Ba3Y2O5Cl2 (I4/mmm), (211) surface / ML-r2SCAN / surface energy σ: 0.80 J/m²